ML estimates (not first-principles results)

Task: estimate the ML-r2SCAN meta-GGA result for neutral V_Cl in AlSr₂SiN₂Cl₅ in No. 62 (Cl-rich).
Answer: energy of formation 4.3 eV

Q: What does ML-r2SCAN meta-GGA give for neutral V_Mg in Mg₂Hf₇N₉ in No. 141 (Mg-rich)?
A: The energy of formation is 1.7 eV.

Task: estimate the ML-r2SCAN meta-GGA result for neutral V_O in Bi₂Mn₂SeO₈ in No. 15 (O-rich).
Answer: energy of formation 1.6 eV

Task: estimate the ML-r2SCAN meta-GGA result for neutral V_Li in RhLiS₂ in No. 11 (Li-rich).
Answer: energy of formation 2.5 eV